According to ML-r²SCAN+U and HSE06, BaNi(SeO4)2 (R-3) has an ε∞ of 3.12.
At the ML-HSE06 level, SbAsO4 (P-1) shows an ε∞ of 3.80.